Estimates for ideal, clean interfaces

With surrogate r2SCAN+rVV10, we obtain for a film of hexagonal WB2(0001) on hexagonal TaB2(10-11) a work per unit area to separate the interface into two free surfaces of 5.28 J m-2.
Calculations on a film of tetragonal Hf2Si(001) on cubic BaSnO3(100) with surrogate r2SCAN+rVV10 (remark: this method failed a lab check: work of separation) yield a work per unit area to separate the interface into two free surfaces of 3.62 J m-2.
With surrogate r2SCAN+rVV10, we obtain for Pm-3m Cu3Au(100) on I4/mcm Ta2Ni(211) a work per unit area to separate the interface into two free surfaces of 4.43 J m-2.
With surrogate r2SCAN+rVV10, we obtain for Cmcm TaB(010) on I4/mcm Ta2B(001) a work per unit area to separate the interface into two free surfaces of 5.54 J m-2.
With surrogate r2SCAN+rVV10, we obtain for a film of CsCl-type PrCd(100) on cubic Ca3SnO(110) (remark: this method failed a lab check: work of separation) a work per unit area to separate the interface into two free surfaces of 1.32 J m-2.
With surrogate r2SCAN+rVV10, we obtain for Pnma IrSi(011) on P21212 Pd7Se4(010) a work per unit area to separate the interface into two free surfaces of 2.64 J m-2.
Calculations on a film of monoclinic TaSb2(001) on hexagonal LaSeF(0001) with surrogate r2SCAN+rVV10 (remark: this method failed a lab check: work of separation) yield a work per unit area to separate the interface into two free surfaces of 0.65 J m-2.
Calculations on a film of fcc Pt(110) on ε-ZnO2H2(001) with surrogate r2SCAN+rVV10 (remark: this method failed a lab check: work of separation) yield a work per unit area to separate the interface into two free surfaces of 1.35 J m-2.
Calculations on a film of cubic Ti2C(100) on cubic ScPtSb(100) with surrogate r2SCAN+rVV10 (remark: this method failed a lab check: work of separation) yield a work per unit area to separate the interface into two free surfaces of 2.55 J m-2.
With surrogate r2SCAN+rVV10, we obtain for a film of cubic ZrRh3(100) on cubic TiW(100) [bcc (100)] a work per unit area to separate the interface into two free surfaces of 5.69 J m-2.
Calculations on a film of tetragonal FePt(101) on tetragonal ZnF2(101) with surrogate r2SCAN+rVV10 (remark: this method failed a lab check: work of separation) yield a work per unit area to separate the interface into two free surfaces of 1.49 J m-2.
Calculations on a film of tetragonal ZnF2(101) on trigonal BaZnO2(10-10) with surrogate r2SCAN+rVV10 yield a work per unit area to separate the interface into two free surfaces of 1.28 J m-2.
Calculations on a film of hexagonal WC(10-10) on Heusler Co2MnGe(100) with surrogate r2SCAN+rVV10 yield a work per unit area to separate the interface into two free surfaces of 5.45 J m-2.
Calculations on a film of hexagonal YB2(11-20) on delafossite PtCoO2(11-20) with surrogate r2SCAN+rVV10 yield a work per unit area to separate the interface into two free surfaces of 3.03 J m-2.
Calculations on a film of cubic BaMoO3(100) on cubic Na2Se(110) with surrogate r2SCAN+rVV10 (remark: this method failed a lab check: work of separation) yield a work per unit area to separate the interface into two free surfaces of 0.9 J m-2.
Calculations on a film of cubic TiW(110) [bcc (110)] on cubic InAs(100) with surrogate r2SCAN+rVV10 (remark: this method failed a lab check: work of separation) yield a work per unit area to separate the interface into two free surfaces of 2.75 J m-2.